Values estimated by a neural network for materials that may not exist.

With ML-r²SCAN+rVV10, we obtain for TlGaS2 in C2/c a valence-band hole effective mass of 0.64 m₀. Calculations on amorphous silicon aluminum tantalum oxynitride (Al/(Si+Al+Ta) = 0.26, Ta/(Si+Al+Ta) = 0.24, N/(N+O) = 0.12) with ML-r2SCAN (remark: a learned potential made the glass) yield a formation energy E_f of -2.69 eV/atom. Calculations on Y₃SrCeS₇ in P6₃ with ML-r2SCAN yield a valence-band hole effective mass of 27.1 m₀. Calculations on V₁₅NP₆₄ in C2 with ML-r2SCAN yield a rigidity modulus of 63 GPa. Calculations on Sr₄PdNi₃ in P-6m2 with ML-r2SCAN yield an electrical resistivity at 300 K of 19.7 micro-ohm cm. Calculations on Cr_Cu in Cu₃PSe₃S in Cm with ML-DD-RSH-CAM (remark: further charges may be stable) yield a (+1/0) donor level above the valence band of 0.98 eV. Calculations on Fm-3m Al(110) on Cc Cu2SiS3(010) with ML-r²SCAN+rVV10 (remark: this method failed a lab check) yield a work of interfacial separation of 1.14 J/m². Calculations on amorphous Zn39B36Si25 oxide with ML-r²SCAN+rVV10 (remark: a learned potential made the glass) yield a ΔEf of -2.35 eV/atom. With ML-r²SCAN+rVV10 with HSE06 band edges, we obtain for Ta(110) on an YVO₄(110) substrate a φBn of 0.36 eV. With ML-PBEsol, we obtain for Ca₇Sc₇BePt₈ in I4/mmm an electrical resistivity at 300 K of 60 micro-ohm cm. Calculations on HfO₂(101) [P4₂/nmc] with a TaSe₃(001) [P2₁/m] overlayer with ML-r²SCAN+rVV10 with HSE06 band edges (remark: this method failed a lab check) yield a φBn of 3.83 eV. Calculations on a PtZr/a-HfO₂ gate stack with ML-r2SCAN (remark: a learned potential made the glass) yield an ideal work of separation with unrelaxed surfaces of 3.24 J/m².